## In0.4375Ga0.5625Sb/In0.9375Ga0.0625As0.375P0.625 on GaSb(001)
ML-HSE06 + spin-orbit coupling results
remark: this method failed a lab check
valence band lineup (In₀.₄₃₇₅Ga₀.₅₆₂₅Sb measured from In₀.₉₃₇₅Ga₀.₀₆₂₅As₀.₃₇₅P₀.₆₂₅): 0.83 eV

## AlAs/In₀.₉₃₇₅Ga₀.₀₆₂₅As₀.₆₈₇₅P₀.₃₁₂₅ heterostructure, (001) orientation, at the in-plane lattice constant of GaAs
ML-HSE06 + spin-orbit coupling results
remark: this method failed a lab check
valence band lineup (AlAs measured from In₀.₉₃₇₅Ga₀.₀₆₂₅As₀.₆₈₇₅P₀.₃₁₂₅): -0.70 eV

## In₀.₁₈₇₅Al₀.₁₂₅Ga₀.₆₈₇₅As₀.₆₂₅P₀.₃₇₅/In₀.₂₅Al₀.₇₅As heterostructure, (110) orientation, at the in-plane lattice constant of Si
ML-HSE06 + spin-orbit coupling results
remark: this method failed a lab check
valence band lineup (In₀.₁₈₇₅Al₀.₁₂₅Ga₀.₆₈₇₅As₀.₆₂₅P₀.₃₇₅ measured from In₀.₂₅Al₀.₇₅As): 0.11 eV

## Si0.34375Ge0.65625/Al0.1875Ga0.8125As on Sn(001)
ML-HSE06 + spin-orbit coupling results
remark: this method failed a lab check
valence band lineup (Si₀.₃₄₃₇₅Ge₀.₆₅₆₂₅ measured from Al₀.₁₈₇₅Ga₀.₈₁₂₅As): 0.38 eV

## InAs₀.₆₈₇₅P₀.₃₁₂₅/In₀.₀₆₂₅Al₀.₆₂₅Ga₀.₃₁₂₅Sb heterostructure, (110) orientation, at the in-plane lattice constant of AlSb
ML-HSE06 + spin-orbit coupling results
remark: this method failed a lab check
valence band lineup (InAs₀.₆₈₇₅P₀.₃₁₂₅ measured from In₀.₀₆₂₅Al₀.₆₂₅Ga₀.₃₁₂₅Sb): -0.38 eV

## In0.1875Al0.8125N/In0.1875Ga0.8125N on AlN(0001)
ML-HSE06 + spin-orbit coupling results
remark: this method failed a lab check
valence band lineup (In₀.₁₈₇₅Al₀.₈₁₂₅N measured from In₀.₁₈₇₅Ga₀.₈₁₂₅N): -0.58 eV

## In₀.₁₈₇₅Ga₀.₈₁₂₅As/In₀.₉₃₇₅Al₀.₀₆₂₅As₀.₅P₀.₅ heterostructure, (001) orientation, at the in-plane lattice constant of InP
ML-HSE06 + spin-orbit coupling results
remark: this method failed a lab check
valence band lineup (In₀.₁₈₇₅Ga₀.₈₁₂₅As measured from In₀.₉₃₇₅Al₀.₀₆₂₅As₀.₅P₀.₅): 0.28 eV

## GaAs0.5625Sb0.4375/AlAs0.125Sb0.875 on InP(001)
ML-HSE06 + spin-orbit coupling results
remark: this method failed a lab check
valence band lineup (GaAs₀.₅₆₂₅Sb₀.₄₃₇₅ measured from AlAs₀.₁₂₅Sb₀.₈₇₅): 0.06 eV

## GaSb/InP₀.₅Sb₀.₅ heterostructure, (001) orientation, at the in-plane lattice constant of InSb
ML-HSE06 + spin-orbit coupling results
remark: this method failed a lab check
valence band lineup (GaSb measured from InP₀.₅Sb₀.₅): 0.35 eV

## In₀.₀₆₂₅Ga₀.₉₃₇₅N/Al₀.₅Ga₀.₅N heterostructure, (0001) orientation, at the in-plane lattice constant of AlN
ML-HSE06 + spin-orbit coupling results
remark: this method failed a lab check
valence band lineup (In₀.₀₆₂₅Ga₀.₉₃₇₅N measured from Al₀.₅Ga₀.₅N): 0.58 eV

## In₀.₉₃₇₅Al₀.₀₆₂₅As/In₀.₁₂₅Ga₀.₈₇₅Sb heterostructure, (001) orientation, at the in-plane lattice constant of Al₀.₃₇₅Ga₀.₆₂₅Sb
ML-HSE06 + spin-orbit coupling results
remark: this method failed a lab check
valence band lineup (In₀.₉₃₇₅Al₀.₀₆₂₅As measured from In₀.₁₂₅Ga₀.₈₇₅Sb): -0.59 eV

## ZnSe/In0.125Al0.875As on GaAs(001)
ML-HSE06 + spin-orbit coupling results
remark: this method failed a lab check
valence band lineup (ZnSe measured from In₀.₁₂₅Al₀.₈₇₅As): -0.56 eV